Machine-learning estimates, not calculations

ML-estimated r²SCAN+rVV10 gives a trigonal GeO2(10-11)/cubic InAs(110) stack a separation work of 0.92 J m⁻².
ML-estimated r²SCAN+rVV10 gives a hexagonal Zn(10-10)/B2 PrHg(100) stack a separation work of 2.13 J m⁻².
ML-estimated r²SCAN+rVV10 predicts that a rhombohedral Bi(01-15)/trigonal CaCd2As2(0001) stack (remark: this method failed a lab check: work of separation) has a separation work of 0.53 J m⁻².
ML-estimated r²SCAN+rVV10 predicts that F-43m InP(110) on Pnma SnS(100) has a separation work of 0.31 J m⁻².
ML-estimated r²SCAN+rVV10 gives Sb(0001) on top of TaN-ended tungsten carbide-type TaN(10−11) (remark: this method has passed no lab check, and failed one on pairs that react) an ideal work of separation (W_sep) of 1.47 J m⁻².
ML-estimated r²SCAN+rVV10 predicts that a cubic V3Ge(100)/cubic LaTe(100) stack has a separation work of 2.3 J m⁻².
ML-estimated r²SCAN+rVV10 gives an orthorhombic Cu2SnTe3(010)/cubic CeO2(110) stack (remark: this method failed a lab check: work of separation) a separation work of 0.44 J m⁻².
ML-estimated r²SCAN+rVV10 predicts that a trigonal Sb2Te(0001)/CsCl-type YAg(110) stack has a separation work of 1.74 J m⁻².